Estimated by a model fitted to DFT

Compound; Case; Method; Migration barrier [eV]
monoclinic zirconium dioxide; zirconium-vacancy-assisted migration of zirconium-site antimony, q = -3; ML-predicted DFT (r2SCAN); 2.73
3C-silicon carbide; Asᵢ diffusion, q = 0; ML-predicted hybrid DFT (HSE06); 1.74
zinc-blende cadmium telluride; Crᵢ diffusion, q = 0; estimated DFT (r2SCAN); 0.49